Learned estimates of DFT results for known or invented materials (not first-principles results):

## Ti3Co2Ga [P4/mmm]
ML-DFT-r2SCAN results
interband ε2 (1.5 eV): 22.4

## NbCoC [P-62m]
ML-DFT-r2SCAN results
interband ε2 (1.5 eV): 29.0

## CaMg₂B₆ [Immm]
ML-DFT-r2SCAN results
interband ε2 (1.5 eV): 9.4

## Sr2PdPt7 [P-4m2]
ML-DFT-r2SCAN results
interband ε2 (1.5 eV): 29.6

## YMgAu4 [F-43m]
ML-DFT-r2SCAN results
interband ε2 (1.5 eV): 21.6

## Fe4RuSi5 [P4/mmm]
ML-DFT-r2SCAN results
interband ε2 (1.5 eV): 14.5

## Al₂Au₅Mg₄ [P2/m]
ML-DFT-r2SCAN results
interband ε2 (1.5 eV): 30.4

## InGa₂Au₅ [Amm2]
ML-DFT-r2SCAN results
interband ε2 (1.5 eV): 32.3

## Ba6Ag5Ga [Immm]
ML-DFT-r2SCAN results
interband ε2 (1.5 eV): 6.8

## YPdZn [P-62m]
ML-DFT-r2SCAN results
interband ε2 (1.5 eV): 17.9

## RhAu₂Sb₆ [P3̄1m]
ML-DFT-r2SCAN results
interband ε2 (1.5 eV): 43.8

## CrNi₃₁ [I4/mmm]
ML-DFT-r2SCAN results
interband ε2 (1.5 eV): 32.3